A fitted model's guesses for materials that may not exist.

compound & symmetry & system & functional & remark & result \\
\hline
strontium calcium lead selenide (Sr$_{2}$CaPbSe$_{4}$) & P4/mmm & - & ML-r2SCAN+rVV10 & without LO-TO splitting & highest zone-center phonon frequency 183 cm-1 \\
In3Sb & P63/mmc & - & ML-HSE06 & - & estimated band gap 0.0 eV \\
fcc Au(100)/cubic MgAg(110) junction & - & - & ML-r2SCAN+rVV10 & this method failed a lab check & work of separation 2.5 J/m² \\
gadolinium zirconium oxide (Gd$_{2}$Zr$_{2}$O$_{7}$) & Cc & - & ML-r2SCAN and PBEsol+U & - & electronic permittivity 4.8 \\
As$_{3}$PSi$_{2}$Zn$_{2}$ & C2 & Li$_\text{Zn}$ defect & ML-r2SCAN with HSE06 band edges & further charges may be stable & transition level above valence band (0/-1) 0.0 eV \\
CuH$_{21}$C$_{24}$N$_{3}$O$_{9}$ & P-1 & - & ML-r2SCAN+rVV10 & - & hole mass 20 m_e \\
interface of InAs with In$_{0.375}$Al$_{0.125}$Ga$_{0.5}$As$_{0.5625}$P$_{0.4375}$, (001) orientation, at the in-plane lattice constant of GaAs & - & - & ML-HSE06 with spin–orbit coupling & this method failed a lab check & hole barrier from the first layer into the second 0.5 eV \\
cadmium phosphide (CdP$_{2}$) & P4$_{3}$2$_{1}$2 & Mg$_\text{i}$ defect & an ML model of the study of a defect (r2SCAN, against HSE06's band edges) & further charges may be stable & defect's formation energy in mid-gap, under the growth that favours it 2.2 eV \\